Surrogate-model predictions

Calculations on substitutional strontium on the zirconium site next to substitutional potassium on the hafnium site (Sr_Zr–K_Hf) in HZO (Pc, #7) (an ordered alloy) with surrogate HSE06 hybrid DFT yield a pairing energy for neutral pair from neutral constituents (energy released on pairing) of 1.05 eV.